Just to confirm, the room-temperature ML-estimated Young's modulus of Ti0.7Zr0.3B2 is 574 GPa.